Rough figures, taken from calculations and perturbed at random

{"compound": "theta-Al2O3", "system": "vacancy–H complex (V_{O}–H_{i})", "method": "approximate HSE06", "binding energy of the complex (Fermi energy at the conduction band edge, > 0 is attractive) [eV]": -0.17}
{"compound": "bcc Nb", "space_group": "Im-3m", "system": "vacancy-mediated W diffusion on the Nb sublattice", "method": "approximate r2SCAN", "migration barrier in all three dimensions [eV]": 1.16}
{"compound": "zincblende GaP", "space_group": "F-43m", "system": "vacancy-mediated La diffusion on the Ga sublattice, q=-3", "method": "approximate r2SCAN", "remark": "The r2SCAN search in 216 sites also met a path whose top is at only about 2.2 eV", "migration barrier in all three dimensions [eV]": 3.28}
{"compound": "wurtzite ZnO", "space_group": "P63mc", "system": "Sn_{i} diffusion, q=+2", "method": "approximate r2SCAN", "energy barrier for migration within the (0 0 1) plane [eV]": 0.63}
{"compound": "ZnS", "space_group": "F-43m", "system": "As migration by the interstitial mechanism, zinc-blende, charge -1", "method": "approximate r2SCAN", "migration barrier in all three dimensions [eV]": 0.61}
{"compound": "zincblende CdTe", "space_group": "F-43m", "system": "Ge_{i} diffusion, q=+2", "method": "approximate r2SCAN", "migration barrier in all three dimensions [eV]": 1.37}
{"compound": "HfZrO4", "space_group": "Pc", "system": "F on O's site next to Ti on Hf's site, an ordered alloy", "method": "approximate HSE06", "charge-state transition level (0/-1) referenced to the VBM [eV]": 4.86}
{"compound": "α-quartz SiO2", "system": "C–Mg complex (C_{O}–Mg_{Si})", "method": "approximate HSE06", "remark": "C_O–Mg_Si(-3) may not be converged", "charge-state transition level (-2/-3) referenced to the VBM [eV]": 6.34}
{"compound": "wurtzite GaN", "space_group": "P63mc", "system": "Al on Ga's site next to Mg on Ga's site", "method": "approximate HSE06", "binding energy of the complex (neutral defects, > 0 is attractive) [eV]": 0.43}
{"compound": "wurtzite AlN", "space_group": "P63mc", "system": "Zr on Al's site next to a vacancy of N", "method": "approximate HSE06", "charge-state transition level (0/-1) referenced to the VBM [eV]": 3.78}
{"compound": "zincblende GaSb", "system": "Be–Be complex (Be_{Ga}–Be_{Ga})", "method": "approximate HSE06", "binding energy of the complex (Fermi energy at mid-gap, > 0 is attractive) [eV]": -0.24}
{"compound": "zincblende InP", "space_group": "F-43m", "system": "vacancy-mediated Sc diffusion on the In sublattice, q=-3", "method": "approximate r2SCAN", "migration barrier in all three dimensions [eV]": 1.32}